Approximate values: calculated results with some random noise added.

For the In-Sr pair (In_Hf–Sr_Hf) in m-HfO₂ (remark: the host may rearrange around In_Hf–Sr_Hf(0); the host may rearrange around Sr_Hf(0)), the binding energy (positive if they attract) (between neutral defects) expected from approximate HSE06 is about 1.21 eV.
Here the partition energy (inside Si0.5Ge0.5 less inside Si) for substitutional Sn on Ge or Si sites at the Si₀.₅Ge₀.₅/Si(110) interface (incorporated dose: 1.19x10^14 at/cm2) (remark: the alloy is an ordered stand-in) is given by approximate HSE06 as 0.00 eV.
With approximate HSE06, the binding energy (positive if they attract) (between neutral defects) for the vacancy-Li pair (V_Hf–Liᵢ) in monoclinic HfO₂ (remark: the host may rearrange around v_Hf–Li_i(0); the host may rearrange around v_Hf(0)) is about 6.4 eV.
For the binding energy (positive if they attract) (Fermi level at the conduction band's bottom) of Ge on Ga's site next to Mg on Ga's site in wurtzite GaN (P63mc), approximate HSE06 yields 0.47 eV.
Applied to the Mg (101̄0)–ML GaSe interface, approximate r2SCAN+rVV10 gives the unrelaxed work of separation as 0.34 J/m².
Applied to Se_Si at the a-Ti₀.₅₀Si₀.₅₀/Si contact (plane 3, site 2, 4 Si neighbours, sample 21), approximate HSE06 + spin-orbit coupling gives the shift of the electron barrier as about -0.71 eV.
Here the binding energy (positive if they attract) (between neutral defects) for the Sc-N pair (Sc_Al–Nᵢ) in w-AlN is given by approximate HSE06 as 0.7 eV.
In this work, the top of the highest hop in which the guest moves for La migration by the vacancy mechanism in SnO2 (P42/mnm, rutile, on Sn's site, paired with a vacancy of Sn, charge -5) (remark: The guest and the vacancy have formal charges of one sign, so they may repel, and be kept together only by the definition) at the approximate HSE06 level is 1.64 eV.
For a Σ11(332) grain boundary in Ir with P in hole 2 and Cl for its tight atom, we find the approximate r2SCAN segregation energy per defect to be about -2.3 eV.
Next is MoSeS on SnSe2 (remark: this method failed a lab check: barrier for holes), where approximate r2SCAN+rVV10 with HSE06 band edges puts the hole barrier from the lower sheet into the upper at 0.2 eV.
Within approximate HSE06, the binding energy (positive if they attract) (between neutral defects) for Te on Si's site next to interstitial C in diamond cubic Si (Fd-3m) (remark: the host may rearrange around Te_Si–C_i(0)) comes to about 1.44 eV.
Evaluating the hole barrier for Be on 4H-SiC (0001) (remark: this method failed its lab check) with approximate r2SCAN with HSE06 band edges gives about 2.17 eV.
